Neural-network predictions.

- Sc5Ir4Al (P4/mmm): ML-DFT (r2SCAN) ⟨ε2^inter⟩ (800–2500 nm) 49.7